Crystal & Theory & Remark & Work of separation [J/m²] \\
\hline
Sr-terminated SrSnO3(010) (orthorhombic perovskite structure)/Bi(0001) interface & ML-r2SCAN+rVV10 & this method failed a lab check & 0.37 \\
CeO2(111) (fluorite structure)/Mg(0001) interface & ML-r2SCAN+rVV10 & this method failed a lab check & 1.69 \\